Estimated by a model fitted to DFT

ZrRu(100) covered by LaGa$_2$(0001)
functional: ML-r2SCAN+rVV10
work of interfacial separation: 3.77 J/m^2

LiO(0001) covered by Cr$_3$C(010)
functional: ML-r2SCAN+rVV10
remark: this method failed a lab check: work of separation
work of interfacial separation: 4.45 J/m^2

I4/mcm Hf2Si(101) on P-3m1 MgBr2(0001)
functional: ML-r2SCAN+rVV10
remark: this method failed a lab check: work of separation
work of interfacial separation: 0.43 J/m^2

Rh$_2$P(110) covered by TaN(10$\bar{1}$1) [P$\bar{6}$m2]
functional: ML-r2SCAN+rVV10
work of interfacial separation: 4.04 J/m^2

Li$_2$Te(111) covered by SrSi$_6$N$_8$(010)
functional: ML-r2SCAN+rVV10
work of interfacial separation: 0.72 J/m^2

Pm-3m TiTc(111) on Fm-3m LiCl(100)
functional: ML-r2SCAN+rVV10
remark: this method failed a lab check: work of separation
work of interfacial separation: 0.73 J/m^2

CaNb$_2$O$_6$(100) covered by LiNbO$_2$(0001)
functional: ML-r2SCAN+rVV10
work of interfacial separation: 2.31 J/m^2

Sr$_2$Nb$_2$O$_7$(010) covered by Cr(100)
functional: ML-r2SCAN+rVV10
remark: this method failed a lab check: work of separation
work of interfacial separation: 1.49 J/m^2